Approximate values: calculated results with some random noise added.

For the metastable (+/0) thermodynamic transition level below the conduction band edge for the H-Si pair (Hᵢ–Si_La) in hexagonal La₂O₃, the approximate DFT-HSE06 value is about 2.90 eV.
For V_O-mediated N_O diffusion in ZrSiO₄ (I4₁/amd, zircon-type, charge state -1) (remark: At the highest saddle the closed shell isn't the lowest electronic state), we find the approximate DFT-HSE06 highest solute-jump saddle-point energy E_sp to be about 4.61 eV.
The approximate DFT-HSE06 prediction for the E_bind (neutral pair from neutral constituents, energy cost of separating the pair) of Hf on Al's site next to Zn on Al's site in wurtzite AlN (P63mc) is about 5.11 eV.
What does approximate HSE06 with spin–orbit coupling give for the VBO (first layer relative to the second layer) of a ZnSe/Zn₀.₈₇₅Cd₀.₁₂₅S₀.₁₈₇₅Se₀.₈₁₂₅ heterostructure, strained to ZnSe (001)? about 0.19 eV.
For reference, the approximate r²SCAN+rVV10 with HSE06 band edges CBO (top layer relative to the bottom layer) for W₀.₅Mo₀.₅Te₂/In2Se3-oct bilayer (remark: unreliable, as it has next to no gap) is 2.19 eV.
Applied to LaMg(110) (Pm3̄m) on ErAuSn(110) (F4̄3m) (remark: this method failed a lab check: a barrier's change between two metals on one substrate; 4f levels left out), approximate r²SCAN+rVV10 with HSE06 band edges gives the p-type barrier height as about -0.13 eV.
Going by approximate r²SCAN (Ansatz, on a learned potential's structure, coarse mesh), the per-defect segregation energy for a (10-11) grain boundary in Ru with O in hole 2 should be about -1.56 eV.
